Task: estimate the ML-DFT (r2SCAN) result for crystalline ScTaC2 on an a-HfO2 substrate (remark: a learned potential made the glass; this method failed a lab check).
Answer: WF_eff 4.44 eV

Q: What does ML-DFT (r2SCAN) give for crystalline NbTi on an a-ZrO2 substrate, with 7 interfacial O atoms per nm² (remark: a learned potential made the glass; this method failed a lab check)?
A: The WF_eff is 3.68 eV.